All results below come from a machine-learned surrogate that estimates what the named method would give; none is a calculation or measurement. Some random noise has been added.

What does ML-HSE give for the complex binding energy (energy cost of separating the pair) for neutral defects of a palladium-for-silicon substitution neighboring a palladium interstitial defect in zinc-blende Si0.5Ge0.5 (alloy in an ordered configuration)? about 1.7 eV.
ML-HSE pair binding energy (neutral pair from neutral constituents, positive if bound) for C(Ge)–Mg(Si) in zinc-blende SiGe (F-43m, alloy in an ordered configuration): about 1.5 eV.
At the ML-HSE level, the pairing energy (energy cost of separating the pair) for neutral defects for the Zn-Li pair (Zn_Si–Liᵢ) in diamond cubic Si (Fd-3m) is 1.8 eV.
We report the ML-HSE association energy (positive means attraction) for neutral pair from neutral constituents for Au on Si's site next to Br on Si's site in zinc-blende SiGe (F-43m, an ordered alloy) as 1.1 eV.
For the binding energy (positive if they attract) (between neutral defects) of the (La<sub>Si</sub> + F<sub>i</sub>) complex in zincblende SiGe (ordered alloy phase), ML-HSE yields 1.6 eV.
The table lists the ML-HSE binding energy of the complex (positive if bound) for neutral defects for a vacancy of Si next to interstitial Nb in diamond cubic Si (Fd-3m) as about 2.7 eV.
In this work, the pair binding energy (positive means attraction) for neutral defects for Bi on Si's site next to interstitial Pt in diamond cubic Si (Fd-3m) at the ML-HSE level is 0.1 eV.
The predicted interstitial trapping energy (energy before capture minus energy after, neutral charge states throughout) for an interstitial chromium atom bound to the vacancy-dopant cluster Mg2V in α-germanium, using ML-HSE, is 1.7 eV.
Within the ML-HSE approximation, the interstitial binding energy (relative to the existing neutral cluster and a distant neutral interstitial, positive if bound) for diamond-cubic Ge containing an extra sulfur atom between lattice sites attached to a cluster of four C substituted next to a vacancy takes the value about 3.3 eV.
Evaluating the binding energy Eb for neutral defects (energy cost of separating the pair) for the Nb-S pair (Nb_Si–S_Si) in zinc-blende Si0.5Ge0.5 (F-43m, chemically ordered alloy) with ML-HSE gives about 1.0 eV.
